Q: What does ML-r²SCAN give for glassy Zn0.47Ge0.37W0.16Ox (remark: a learned potential made the glass)?
A: The static dielectric constant ε_0 is 11.

Task: estimate the ML-HSE06 result for tetragonal Li2TiSi4O11·2H2O (P4212, no. 90).
Answer: predicted bandgap 6.1 eV

Q: What does ML-r²SCAN give for Zr11Al2Zn8N3 (F222)?
A: The predicted bandgap is 0.0 eV.

Q: What does ML-r²SCAN give for tetragonal TaW15Ge4 (P4/mmm, no. 123)?
A: The shear elastic modulus is 145 GPa.

Task: estimate the ML-r²SCAN+rVV10 result for tetragonal ordered Hf0.5Ti0.5O (P4/mmm, no. 123).
Answer: shear elastic modulus 115 GPa

Task: estimate the ML-HSE06 result for Be incorporated on the Al sublattice (BeAl) in orthorhombic RbAlSiO4 (Pna21, no. 33) (remark: further charges may be stable).
Answer: (-/0) CTL above the VBM 1.3 eV

Task: estimate the ML-DD-RSH-CAM result for Zn incorporated on the Ge sublattice (ZnGe) in orthorhombic GeS2 (Fdd2, no. 43) (remark: further charges may be stable).
Answer: (0/+) CTL above the VBM 1.1 eV

Q: What does ML-HSE06 + spin-orbit coupling give for the GaAs1−xSbx (x = 0.625)/In0.0625Al0.25Ga0.6875As0.4375Sb0.5625 heterojunction, coherently strained to (001)-oriented In0.0625Al0.9375As0.875Sb0.125 (remark: this method failed a lab check)?
A: The E_c(In0.0625Al0.25Ga0.6875As0.4375Sb0.5625) - E_c(GaAs0.375Sb0.625) is 0.1 eV.